Surrogate-model predictions (not simulated directly).

We ran ML-r2SCAN+rVV10 with HSE06 band edges on ML SnS/HfN(100) (remark: this method failed a lab check) and found that its electron barrier is 0.52 eV.
When the (11$\bar{2}$0) face of Mg$_{2}$LiAgBr$_{3}$Cl$_{3}$ in No. 146 is calculated with ML-r2SCAN+rVV10, the surface energy is 0.37 J/m2.
We ran ML-r2SCAN on the (10$\bar{1}$0) face of copper (Cu) in No. 194 and found that its surface energy is 1.67 J/m2.
When SrZr(AsO4)2 in C2/m is calculated with ML-r2SCAN, the electron effective mass is 1.05 m_e.
We ran ML-r2SCAN on glassy aluminum silicon strontium oxide (Al$_{0.65}$Si$_{0.18}$Sr$_{0.17}$O$_{1.505}$) (remark: a learned potential made the glass) and found that its estimated gap with tail states is 4.19 eV.
We ran ML-r2SCAN on Tb3Cr3S4Br3O8 in P-1 and found that its mean lattice thermal conductivity with one isotope of each element at 300 K by the Boltzmann equation in r2SCAN is 1.71 W/(m K).
We ran ML-r2SCAN+rVV10 on the (111) surface of LiScPt in P4/nmm and found that its surface energy is 1.19 J/m2.
When the (001) face of Fe$_{6}$GeH$_{2}$ in No. 12 is calculated with ML-r2SCAN, the work function is 4.49 eV.
When Au in Ti at 800 K is calculated with ML-r2SCAN, the free energy of segregation to grain boundaries is -0.33 eV.
When ZnO(11$\bar{2}$0) (wurtzite structure) with a Re(0001) overlayer is calculated with ML-r2SCAN+rVV10 with HSE06 band edges, the electron barrier is -0.01 eV.
We ran ML-r2SCAN on melt-quenched amorphous Co-Si-B-W (17 at.% Si, 10 at.% B and 8 at.% W, balance Co) (remark: a learned potential made the glass) and found that its density is 9.09 g/cm³.
When CoLa$_{4}$Br$_{5}$ in No. 164 is calculated with ML-HSE06, the estimated band gap is 0.13 eV.
We ran ML-r2SCAN on a neutral missing O atom in thorium germanate (ThGeO$_{4}$) in No. 88 (μ_O at the O-rich limit) and found that its formation energy is 4.30 eV.
When glassy yttrium titanium lanthanum oxide (Y$_{0.6}$Ti$_{0.28}$La$_{0.12}$O$_{1.64}$) is calculated with ML-r2SCAN+rVV10 (remark: a learned potential made the glass), the density is 5.04 g/cm³.
We ran ML-r2SCAN+rVV10 on SnBrCl in No. 62 and found that its electron effective mass is 0.60 m_e.
When HgCa$_{2}$Cl$_{6}$ in No. 64 is calculated with ML-r2SCAN (remark: without LO-TO splitting), the highest zone-center phonon is 290 cm-1.
When Mg3CdS4 in I4/mmm is calculated with ML-r2SCAN+rVV10, the estimated band gap is 1.50 eV.
We ran ML-r2SCAN with HSE06 band edges on ZrRuSi on β-Ga2O3(010) (remark: this method failed a lab check) and found that its electron barrier is 0.23 eV.
We ran ML-r2SCAN with HSE06's shift on amorphous As50W20Te30 (remark: a learned potential made the glass; this method failed a lab check) and found that its estimated Tauc gap is 1.09 eV.
We ran ML-r2SCAN+rVV10 on glassy zinc zirconium oxide (Zn$_{0.74}$Zr$_{0.26}$O$_{1.26}$) (remark: a learned potential made the glass) and found that its Young's modulus is 101 GPa.
We ran ML-r2SCAN on GaPdSr in No. 62 and found that its bulk modulus is 60 GPa.
When NaTaO3/PbHfO3 on SrTiO3(001) is calculated with an ML model of a dielectric-dependent hybrid+SOC (remark: this method failed a lab check), the hole barrier from the first layer into the second is -1.13 eV.
When Fe4O3(SbO4)2 in P-1 is calculated with ML-HSE06, the electronic permittivity is 4.54.
We ran ML-r2SCAN+U on ZrRaSr$_{2}$O$_{5}$ in No. 46 and found that its electron effective mass is 0.59 m_e.